Learned estimates of DFT results for possibly hypothetical materials:

Al7ZnAs3S7 (P-1) / ML-r²SCAN shifted to the HSE06 gap / optical constant n at 589 nm 2.49
Ag23GaBAs7S32 (Cm) / ML-r²SCAN shifted to the HSE06 gap / optical constant n at 589 nm 2.98
LiCaGaF6 (P-31c) / ML-r²SCAN shifted to the HSE06 gap / optical constant n at 589 nm 1.42
Na3Gd2USe6 (C2/m) / ML-r²SCAN+rVV10 shifted to the HSE06 gap / optical constant n at 589 nm 2.22
Al2GeO5 (C2/c) / ML-r²SCAN shifted to the HSE06 gap / optical constant n at 589 nm 1.79
Mg7Hg3Te3Se3O4 (P21) / ML-r²SCAN+rVV10 shifted to the HSE06 gap / optical constant n at 589 nm 2.77
BaAgP (I41md) / ML-r²SCAN+rVV10 shifted to the HSE06 gap / optical constant n at 589 nm 4.06
KLiBeH4 (P63) / ML-r²SCAN shifted to the HSE06 gap / optical constant n at 589 nm 1.65
Mg3MoO6 (R-3) / ML-r²SCAN shifted to the HSE06 gap / optical constant n at 589 nm 2.18
PbBiAl2O5F (P42/m) / ML-r²SCAN shifted to the HSE06 gap / optical constant n at 589 nm 2.04
CuZrGaO4 (P-1) / ML-r²SCAN shifted to the HSE06 gap / optical constant n at 589 nm 2.12
Sr4Nb3O10(AsO4) (P212121) / ML-r²SCAN shifted to the HSE06 gap / optical constant n at 589 nm 2.01
TlBiBr6 (C2/m) / ML-r²SCAN+rVV10 shifted to the HSE06 gap / optical constant n at 589 nm 2.49
Na2HgI4 (Cmmm) / ML-r²SCAN+rVV10 shifted to the HSE06 gap / optical constant n at 589 nm 2.17
Tl2F3 (Imma) / ML-r²SCAN shifted to the HSE06 gap / optical constant n at 589 nm 1.91
C4H20Cl8N2O4Sb2 (P-1) / ML-r²SCAN+rVV10 shifted to the HSE06 gap / optical constant n at 589 nm 1.84
Bi4Te3Se3 (R3m) / ML-r²SCAN+rVV10 shifted to the HSE06 gap / optical constant n at 589 nm 6.16
BaFeMoAu2Br10 (P-1) / ML-r²SCAN+U+rVV10 shifted to the HSE06 gap / optical constant n at 589 nm 2.16
CsTlZrF6 (P312) / ML-r²SCAN shifted to the HSE06 gap / optical constant n at 589 nm 1.52
Hg2SO4 (P21/c) / ML-r²SCAN+rVV10 shifted to the HSE06 gap / optical constant n at 589 nm 2.05
Ba2CaTeO6 (C2/m) / ML-r²SCAN shifted to the HSE06 gap / optical constant n at 589 nm 1.91
Ba2BiLaS5 (Cmc21) / ML-r²SCAN+rVV10 shifted to the HSE06 gap / optical constant n at 589 nm 2.82
RbTeLaBr6 (P-31c) / ML-r²SCAN shifted to the HSE06 gap + spin-orbit coupling / optical constant n at 589 nm 2.09
C7H6BNO2 (P21/c) / ML-r²SCAN+rVV10 shifted to the HSE06 gap / optical constant n at 589 nm 1.85